Calculated results with some random noise added

Task: estimate the approximate HSE06 result for B in place of one Si atom paired with a Si vacancy in 4H-SiC (space group P63mc) (remark: B_Si–v_Si can rearrange into a lower defect; v_Si can rearrange into a lower defect).
Answer: Fermi-level-dependent binding energy at mid-gap 0.3 eV

Task: estimate the approximate HSE06 result for mobile interstitial Br in charge state +1 in silicon (remark: The program warned of excitonic_instability at the lowest form or on the highest hop, so an electronic state may not be the lowest; At the highest saddle the closed shell isn't the lowest electronic state; If the spin changes on the way, to 2 unpaired electrons, the barrier in r2SCAN in the smaller cell could be as low as 1.60 eV).
Answer: migration barrier (in all three dimensions) 1.83 eV

Q: What does approximate HSE06 give for an empty O lattice site next to substitutional Be on the Ga site in β-Ga2O3?
A: The E_B (neutral) is 1.62 eV.

Task: estimate the approximate r2SCAN result for the interstitial Au atom in the +1 charge state in GaN (wurtzite).
Answer: energy barrier for diffusion (excluding formation) (within the (0 0 1) plane) 0.94 eV

Q: What does approximate HSE06 give for a F atom occupying an O site next to a Ti_Hf substitution in monoclinic HfO2?
A: The pair binding energy (F_O(+1) + Ti_Hf(-1) → F_O–Ti_Hf(0)) is 0.67 eV.

Task: estimate the approximate HSE06 result for Mg on Al's site next to S on N's site in 2H-AlN.
Answer: transition level below conduction band (+1/0) 5.11 eV

Task: estimate the approximate r2SCAN result for mobile interstitial O [-2] in BN (hexagonal).
Answer: activation energy for migration (within the (0 0 1) plane) 0.69 eV

Q: What does approximate HSE06 give for Si on the Zr sublattice and a single Ti atom replacing Zr on neighbouring sites in monoclinic ZrO2 (space group P21/c)?
A: The charge-conserving binding energy for Si_Zr(0) + Ti_Zr(0) → Si_Zr–Ti_Zr(0) is -0.07 eV.

Task: estimate the approximate HSE06 result for a missing La atom beside F replacing an O atom in hexagonal La2O3 (remark: F_O–v_La can rearrange into a lower defect).
Answer: ε(-3/-4) referenced to the valence band edge 4.89 eV

Task: estimate the approximate HSE06 result for Ge on In's site next to Ti on In's site in bixbyite In2O3.
Answer: energy gain upon Ge_In(+1) + Ti_In(+1) → Ge_In–Ti_In(+2) -0.69 eV

Task: estimate the approximate HSE06 result for the nearest-neighbour configuration of a single Mg atom replacing Zn and a vacancy on the Zn sublattice in InGaZnO4 (space group P2/m) (an ordered alloy).
Answer: Fermi-level-dependent binding energy at the conduction band's bottom -0.22 eV

Task: estimate the approximate r2SCAN result for B migration by the interstitial mechanism in LiTaO3 (space group R3c) (rhombohedral, charge +3).
Answer: migration enthalpy (along [1 2 -1]) 1.55 eV

Q: What does approximate HSE06 give for Ca on Al's site next to Zr on Al's site in alpha-Al2O3 (space group R-3c)?
A: The pair binding energy (Ca_Al(-1) + Zr_Al(+1) → Ca_Al–Zr_Al(0)) is 0.73 eV.

Task: estimate the approximate HSE06 result for the As_Ga-Si_Ga pair in zinc-blende GaAs.
Answer: defect-pair binding energy for As_Ga(+1) + Si_Ga(+1) → As_Ga–Si_Ga(+2) 0.39 eV

Task: estimate the approximate HSE06 result for a complex of N at an O site and Sc at a Mg site in rock-salt MgO.
Answer: transition level above valence band (+2/+1) 0.31 eV

Q: What does approximate HSE06 give for the Nb_Ti-V_O pair in tetragonal SrTiO3 (space group I4/mcm) (remark: sensitive to the host's soft mode; the perfect host can distort, which the reference lacks)?
A: The binding energy when E_F lies at mid-gap is -0.66 eV.